These calculated values have been blurred a little, so none is exact

crystal  symmetry  case  method  +1/0 level relative to the VBM [eV]
monoclinic HfO2  P21/c  Sc substituting for Hf paired with interstitial Li  approximate HSE06  0.24